Predictions of a model fitted to DFT.

| Formula | Space group | Case | Method | Result |
|---|---|---|---|---|
| Re (rhenium) | No. 194 | dilute Sc dopant | ML-r²SCAN | solution energy referenced to the solute's elemental chemical potential 0.61 eV |
| Sc2WAg | P4/mmm | - | ML-r²SCAN | unscreened plasma frequency 4.53 eV |